Estimates, from a fitted model

# ML-estimated bandgap [eV]; ML-estimated static permittivity; ML-estimated ΔH_f [eV/atom]; ML-estimated fusion temperature [kelvin]; ML-estimated volume modulus [GPa]
CaNa0.5Li0.5Re3O12: 3.82 7.8 -2.00 920 39.0
EuAlGeH: 0.67 17.0 -0.61 1122 47.2
Cd2SiTe2Se2: 1.95 10.9 -0.51 1076 34.9
LiBr0.13Cl0.87: 8.44 11.5 -2.08 839 33.0
Fm-3m RbI0.7Cl0.3: 6.18 4.88 -1.86 915 12.7
AsNb2Rb3S11: 2.04 9.1 -0.92 927 18.5
Ru0.97Br0.03Se2: 0.88 19.8 -0.56 1684 150
Sb1.98Cr0.02Te3: 0.27 199 -0.12 870 35.4
Rb2Mo3S3O16: 3.00 11.2 -1.77 835 25.9
In1.33Ga0.67HgS4: 2.36 13.6 -0.66 1166 48.7
Al0.7Ga0.3S (P63/mmc, no. 194): 2.81 8.9 -1.22 1212 30.1
CaCuSO: 1.59 13.8 -1.68 1319 65
Mg0.19Ni0.81O: 3.91 11.1 -1.61 2220 182
Nb0.25Zr0.75Se3 (P21/m, no. 11): 0.91 14.2 -1.13 1387 38.0
Cs2NaY0.99Gd0.01I6: 3.80 7.2 -1.73 944 12.6
HoS0.8Se0.2I: 3.07 9.8 -2.00 1550 26.0
BaInAgTe3: 1.25 14.9 -0.90 1112 29.9
Zr0.2075Sr0.6225GeTe4: 0.53 20.3 -0.58 986 25.6
Li2Cd3Te4: 2.01 11.0 -0.70 1108 32.1
ReSO: 1.26 17.4 -1.00 1766 188
Ti2Nb4InBr3O23: 3.20 25.9 -1.86 1106 51
BaPtHgS4: 1.81 15.4 -0.91 1171 40.0
AgBi0.7In0.3S2: 1.00 56 -0.33 1044 57
K2NdAgB2O6: 3.69 10.1 -2.49 1320 67